Learned estimates of DFT results for real and hypothetical materials.

Ti10GeGa6 (P-31m) by ML-r2SCAN meta-GGA → stiffness coefficient c12 86 GPa
FeIn4Ni3Os3PtSn4 (Cmcm) by ML-r2SCAN meta-GGA → Debye velocity 2.7 km s⁻¹
Ir4Ni3 (R3) by ML-r2SCAN meta-GGA → speed of longitudinal sound waves 5.1 km s⁻¹
MgMn4O8 (Pc) by ML-r2SCAN+U → density 4.4 g/cm^3
Br5CsIn4 (I4/m) by ML-r2SCAN with spin–orbit coupling → valence-band spin-splitting coefficient α 0.000 eV Å
LuMn2 (P63/mmc) by ML-r2SCAN meta-GGA → speed of longitudinal sound waves 3.9 km s⁻¹
Sr3Ca3Hf8In2Pt8 (P1) by ML-r2SCAN meta-GGA → speed of longitudinal sound waves 3.6 km s⁻¹
AgHf2O15P3W (C2/m) by ML-r2SCAN shifted to the HSE06 gap → lowest photon energy with direct absorption coefficient α_dir ≥ 10 μm⁻¹ 4.7 eV